Machine-learning estimates, not calculations

Task: estimate the estimated r2SCAN+rVV10 result for orthorhombic TlI(010) with a rhombohedral Ti5Al2C3(0001) overlayer (remark: this method failed a lab check: work of separation).
Answer: work of separation 1.34 J/m^2

Task: estimate the estimated r2SCAN+rVV10 result for hexagonal Nb5N6(0001) with a WC-type ZrTe(10-11) overlayer.
Answer: work of separation 1.75 J/m^2

Task: estimate the estimated r2SCAN+rVV10 result for hexagonal TaS2(0001) with a Mn5Si3-type Y5Si3(10-10) overlayer.
Answer: work of separation 2.71 J/m^2

Task: estimate the estimated r2SCAN+rVV10 result for cubic MgAu(111) with an orthorhombic NiGe(101) overlayer.
Answer: work of separation 2.09 J/m^2

Task: estimate the estimated r2SCAN+rVV10 result for cubic ZrRh3(110) with a cubic CoGa(110) overlayer.
Answer: work of separation 4.2 J/m^2

Q: What does estimated r2SCAN+rVV10 give for P63/mmc Zr3Al3C5(0001) on P42/nmc Nb4O5(201)?
A: The work of separation is 3.08 J/m^2.

Q: What does estimated r2SCAN+rVV10 give for tetragonal TiAl(001) with an orthorhombic ZrGe2(021) overlayer?
A: The work of separation is 3.64 J/m^2.

Task: estimate the estimated r2SCAN+rVV10 result for Fm-3m Ni(111) on Cmcm NiB(110).
Answer: work of separation 3.49 J/m^2

Q: What does estimated r2SCAN+rVV10 give for cubic LuS(100) with an orthorhombic FeAl3Si2(001) overlayer?
A: The work of separation is 1.81 J/m^2.

Task: estimate the estimated r2SCAN+rVV10 result for fcc Al(100) with a hexagonal Ho(0001) overlayer.
Answer: work of separation 2.62 J/m^2

Task: estimate the estimated r2SCAN+rVV10 result for Sr(001) on corundum-structured Al2O3(0001) (remark: this method failed a lab check: a work of adhesion's change between two substrates).
Answer: work of separation 1.66 J/m^2

Q: What does estimated r2SCAN+rVV10 give for fcc Pt(110) with a cubic TaIr3(111) overlayer?
A: The work of separation is 4.48 J/m^2.

Q: What does estimated r2SCAN+rVV10 give for hexagonal Sc2O2S(0001) with a fcc Th(111) overlayer (remark: this method failed a lab check: work of separation)?
A: The work of separation is 1.82 J/m^2.

Task: estimate the estimated r2SCAN+rVV10 result for Pm-3m KMgF3(100) on Pm-3m BaZrO3(100).
Answer: work of separation 0.83 J/m^2

Q: What does estimated r2SCAN+rVV10 give for trigonal ZrSe2(0001) with a wurtz-stannite Cu2CdSiSe4(010) overlayer?
A: The work of separation is 0.26 J/m^2.

Task: estimate the estimated r2SCAN+rVV10 result for Pm-3m Ti3InN(111) on P63/mmc Ti(10-11).
Answer: work of separation 4.53 J/m^2

Task: estimate the estimated r2SCAN+rVV10 result for hexagonal Tm(10-10) with an orthorhombic Cu3Sn(001) overlayer.
Answer: work of separation 2.9 J/m^2

Q: What does estimated r2SCAN+rVV10 give for tetragonal CuGaS2(101) with an orthorhombic Cu3Sn(100) overlayer (remark: this method failed a lab check: work of separation)?
A: The work of separation is 0.89 J/m^2.

Task: estimate the estimated r2SCAN+rVV10 result for cubic PrB6(111) with a fcc Au(100) overlayer.
Answer: work of separation 1.84 J/m^2

Task: estimate the estimated r2SCAN+rVV10 result for P63/mmc Sr(0001) on Pm-3m HoHg(100).
Answer: work of separation 1.71 J/m^2

Task: estimate the estimated r2SCAN+rVV10 result for monoclinic TaAs2(20-1) with a WC-type ZrTe(10-10) overlayer.
Answer: work of separation 0.48 J/m^2

Task: estimate the estimated r2SCAN+rVV10 result for tetragonal CuMnAs(100) with a hexagonal C(0001) overlayer.
Answer: work of separation 0.39 J/m^2

Task: estimate the estimated r2SCAN+rVV10 result for Cmcm ZrGe2(001) on P63/mmc V2GaC(0001).
Answer: work of separation 3.94 J/m^2

Task: estimate the estimated r2SCAN+rVV10 result for Pm-3m NbIr3(100) on R-3m Sb(0001).
Answer: work of separation 2.85 J/m^2

Task: estimate the estimated r2SCAN+rVV10 result for hexagonal MnBi(10-10) with a fcc Pt(111) overlayer.
Answer: work of separation 2.99 J/m^2

Task: estimate the estimated r2SCAN+rVV10 result for orthorhombic AlInN2(100) [wurtzite (11-20)] with a monoclinic Nb6C5(11-1) overlayer (remark: this method failed a lab check: work of separation).
Answer: work of separation 2.51 J/m^2

Task: estimate the estimated r2SCAN+rVV10 result for Pnnm CrB4(100) on P42/mnm RuO2(101).
Answer: work of separation 3.47 J/m^2

Q: What does estimated r2SCAN+rVV10 give for β-Mo2N(101) with a hexagonal Tm(10-10) overlayer?
A: The work of separation is 3.95 J/m^2.

Task: estimate the estimated r2SCAN+rVV10 result for orthorhombic KO(111) with a pyrite-type PdSb2(111) overlayer (remark: this method failed a lab check: work of separation).
Answer: work of separation 0.59 J/m^2

Q: What does estimated r2SCAN+rVV10 give for R-3m CsICl2(11-20) on Fd-3m Ge(111)?
A: The work of separation is 0.88 J/m^2.

Q: What does estimated r2SCAN+rVV10 give for cubic Cs2PtCl6(100) with a C15 YRh2(110) overlayer (remark: this method failed a lab check: work of separation)?
A: The work of separation is 0.62 J/m^2.

Task: estimate the estimated r2SCAN+rVV10 result for trigonal CaI2(0001) with a cubic Co2MnGa(110) overlayer (remark: this method failed a lab check: work of separation).
Answer: work of separation 0.3 J/m^2